Estimated by a model fitted to DFT

[estimated r2SCAN+rVV10] hexagonal Zr(0001)/D022 NbGa3(101): work of separation = 3.51 J/m²